A fitted model's guesses for possibly hypothetical materials (not first-principles results):

KSbCl6 (space group C222) | ML-r2SCAN+rVV10 shifted to the HSE06 gap | onset of direct absorption at 10 per μm 3.89 eV
Zn8Al8BiAs7S8 (space group P-1) | ML-r2SCAN+rVV10 | hole density of states mass 1.08 m_e